Estimated by a model fitted to DFT

{"formula": "Au(001) on YVO4(110) (zircon structure)", "xc": "ML-predicted r2SCAN+rVV10", "remark": "this method failed a lab check: a work of adhesion's change between two substrates", "work of separation [J/m²]": 0.6}
{"formula": "Fm-3m Cu(111) on I-42d CuAlSe2(101)", "xc": "ML-predicted r2SCAN+rVV10", "remark": "this method failed a lab check: work of separation", "work of separation [J/m²]": 1.3}
{"formula": "CuPd(110) coating on TiSi(210)", "xc": "ML-predicted r2SCAN+rVV10", "remark": "this method has passed no lab check, and failed one on pairs that react", "work of separation [J/m²]": 3.7}
{"formula": "hexagonal Zn(0001)/orthorhombic Y4C5(110) stack", "xc": "ML-predicted r2SCAN+rVV10", "work of separation [J/m²]": 1.6}
{"formula": "MgCu2-type YNi2(100)/tetragonal BaSe3(001) stack", "xc": "ML-predicted r2SCAN+rVV10", "remark": "this method failed a lab check: work of separation", "work of separation [J/m²]": 3.7}
{"formula": "cubic Na2S(110)/cubic CdTe(100) stack", "xc": "ML-predicted r2SCAN+rVV10", "work of separation [J/m²]": 0.6}
{"formula": "cubic ScS(100)/cubic RhSi(100) stack", "xc": "ML-predicted r2SCAN+rVV10", "work of separation [J/m²]": 1.7}
{"formula": "β-DyH2(111)/C49 HfGe2(010) stack", "xc": "ML-predicted r2SCAN+rVV10", "work of separation [J/m²]": 2.3}